Properties predicted by machine learning for known or invented materials (not first-principles results)

AlDyO₃ (space group R3), T = 300 K by ML-r²SCAN → Λ_median of heat-carrying phonons 54 nm
In₂SnTe (space group I-42d), T = 300 K by ML-r2SCAN+rVV10 → Λ_median of heat-carrying phonons 109 nm
CaMgO₁₂Te₂V₂ (space group Imm2), T = 300 K by ML-r²SCAN → Λ_median of heat-carrying phonons 17 nm
MgOSSr (space group Cmc2₁), T = 300 K by ML-r²SCAN → Λ_median of heat-carrying phonons 33 nm
F₇Fr₂Th (space group C2/c), T = 300 K by ML-r²SCAN → Λ_median of heat-carrying phonons 7 nm
AsFHg₃S₄ (space group P6₃mc), T = 300 K by ML-r2SCAN+rVV10 → Λ_median of heat-carrying phonons 15 nm
CaScGa2Ag3O10 (space group P-1), at 300 K by ML-r²SCAN → Λ_median of heat-carrying phonons 31 nm
As₃Ca₃OTa (space group Pnma), T = 300 K by ML-r2SCAN+rVV10 → Λ_median of heat-carrying phonons 36 nm